Estimated by a model fitted to DFT

When C on Hf's site next to Cu on Hf's site in monoclinic HfO2 is calculated with ML-predicted HSE06, the binding energy (positive if they attract) (C_Hf(0) + Cu_Hf(-1) → C_Hf–Cu_Hf(-1)) is 1.24 eV.